Correction: the ML-estimated C11 of CaHF is 149 GPa.
Correction: the ML-estimated C11 of Ni0.97Fe0.03H2O2 is 147 GPa.
Correction: the ML-estimated C11 of NbCoMo is 351 GPa.
Correction: the ML-estimated C11 of Ba1.92Ca0.08MnAg1.86Se2O2 is 114 GPa.
Correction: the ML-estimated C11 of Ba0.92Sr0.08H2O2 (#164) is 55 GPa.
Correction: the ML-estimated C11 of Rb2SrS2IF11 is 14.9 GPa.